Q: What does ML-HSE06+SOC give for Ge/AlAs0.5625P0.4375 on Cd0.4375Mg0.5625S(110) (remark: this method failed a lab check)?
A: The conduction band lineup (AlAs0.5625P0.4375 measured from Ge) is 0.11 eV.

Q: What does ML-r2SCAN meta-GGA give for monoclinic Cu2O6PdTi(010) surface (space group No. 5)?
A: The E_vac − E_VBM is 6.42 eV.

Q: What does ML-r2SCAN+rVV10 give for amorphous Si84Ti9B7 oxide (remark: a learned potential made the glass)?
A: The Young's modulus of elasticity is 60 GPa.

Task: estimate the ML-r2SCAN+rVV10 result for the Li3PO4(010)/Pb(111) interface (remark: this method failed a lab check).
Answer: work of interfacial separation per unit area 0.33 J/m^2

Q: What does ML-HSE06 hybrid DFT give for orthorhombic GaNaTe2 (space group No. 33)?
A: The predicted energy gap is 2.40 eV.

Q: What does ML-r2SCAN meta-GGA give for Zn dissolved in Rh at 550 K?
A: The Gibbs free energy of grain boundary segregation is -0.24 eV.

Q: What does ML-r2SCAN meta-GGA give for cubic In3Mo7 (space group No. 221)?
A: The Drude plasma energy ħΩ_p is 3.54 eV.

Task: estimate the ML-r2SCAN+rVV10 result for Fe2B(001) [I4/mcm]/YPt2(110) [Fd-3m] (remark: this method failed a lab check).
Answer: interface separation energy 3.83 J/m^2

Q: What does ML-r2SCAN+rVV10 give for amorphous Zn22As15Se53Te10 (remark: a learned potential made the glass)?
A: The energy of formation is -0.25 eV per atom.

Q: What does an ML model of the study of adsorption in HSE06+D4 (starting from r2SCAN's structures) give for hexagonal Ga3Hf3Zr2(10-12) surface (space group No. 193)?
A: The adsorption energy E_ads of OH calculated using HSE06 with the D4 dispersion correction is -2.79 eV.

Q: What does ML-r2SCAN meta-GGA give for tetragonal Ni13Zn3 (space group No. 139)?
A: The shear modulus μ is 87 GPa.

Q: What does ML-HSE06 hybrid DFT give for orthorhombic AgRhTe4 (space group No. 31)?
A: The predicted energy gap is 0.00 eV.

Task: estimate the ML-HSE06 hybrid DFT result for Rb2HgU2O7 (space group I4/mmm).
Answer: predicted energy gap 3.38 eV

Q: What does ML-r2SCAN+U, with HSE06's ε∞ give for Na21LaMg8O20 (space group P1)?
A: The total (electronic + ionic) dielectric constant is 8.6.

Q: What does ML-r2SCAN+U give for cubic nickel orthotellurate (space group No. 206)?
A: The formation enthalpy is -1.21 eV per atom.

Q: What does ML-r2SCAN meta-GGA give for a neutral V_{Pd} center in tetragonal O10Pb4Pd6Sr5 (space group No. 113) (Pd-rich regime)?
A: The formation energy is 0.42 eV.